Properties predicted by machine learning for materials that may not exist (not first-principles results).

Within ML-r2SCAN, SrNiAl4 (Cmcm, orthorhombic) is found to have a daylight transmittance of a 10 nm film of 21 %.
Within ML-r2SCAN, Zn2InVO6 (P2_1/c, monoclinic) (T = 300 K) is found to have a Γ_4ph as a percentage of Γ_total for heat-carrying phonons of 18.
Within ML-r2SCAN, the (21-30) face of Y8CuAl3 (P6_3mc, hexagonal) is found to have an average surface stress (f_xx + f_yy)/2 (positive in tension) of 0.9 N/m.
C3H14FGe2SrN2O7 (P-1) was studied in ML-r²SCAN+rVV10 shifted to the HSE06 gap, where its Abbe number equals 65.
Within ML-r²SCAN with spin–orbit coupling, ZnCo2Cl2F2 (C2/m, monoclinic) is found to have a spin-splitting energy ΔE (CB) of 0 meV.
PmGaSeS2 (P-3m1, trigonal) was studied in ML-HSE06+D3 (remark: 4f levels left out), where its estimated min. direct gap equals 1.9 eV.
The (001) surface of Rb2MnCl4 (Pnma) was studied in ML-r²SCAN+U+rVV10, where its average surface stress (f_xx + f_yy)/2 (positive in tension) equals 0.0 N/m.
Within ML-r2SCAN, KCuHfS3 (Cmcm, orthorhombic) (T = 300 K) is found to have a lattice part of the thermal conductivity along c of 3.0 W/m-K.
Si12H12FN5O3 (P-1, triclinic) was studied in ML-r²SCAN+rVV10 shifted to the HSE06 gap, where its photon energy hν at the 1 per micron onset of direct absorption equals 4.2 eV.
Gd4SiGePd2 (C2, monoclinic) was studied in ML-r2SCAN, where its ε_2 at 633 nm equals 17.
Cs4Ag2SbAs (Amm2, orthorhombic) was studied in ML-r²SCAN+rVV10, where its estimated direct gap E_g,dir with spin-orbit coupling included equals 1.3 eV.
NaCa2ReO6 (Fm-3m, cubic) was studied in ML-r²SCAN+rVV10, where its cohesive energy equals 5.6 eV per atom.
Within ML-r2SCAN, Mg12Ti2Al3InBi6 (P-43m) is found to have an imaginary part of the interband dielectric function at 0.5 eV of 29.
BaZnGaNbO6 (F-43m, cubic) was studied in ML-PBE0, of the electrons alone, at long wavelengths, where its refractive index equals 2.1.
Within ML-r2SCAN, SmEu3Ta26C45 (Cmmm, orthorhombic) is found to have a transverse elastic wave velocity v_t of 3.6 km/s.
Ba3La2MoO9 (P-3m1, trigonal) was studied in ML-r2SCAN, where its hole polaron stabilization energy equals 290 meV.